Rough figures, taken from calculations and perturbed at random

HfZrO4 [Pc], Mg_Hf-Si_Hf complex, an ordered alloy by approximate HSE06 (remark: the host may rearrange around Mg_Hf–Si_Hf(+1); a lower state of Mg_Hf–Si_Hf(+1) may be missing; the host may rearrange around Mg_Hf–Si_Hf(0)) -> transition level above valence band (+1/0) 0.41 eV